According to an ML model of a learned potential, amorphous Si70Al30 oxynitride with 20% N has a density (d) of 2.56 g cm⁻³.
According to ML-r2SCAN, the neutral O vacancy in Ta2W2O11 (space group Pnma, no. 62) (O-rich) has an E_f of 4.56 eV.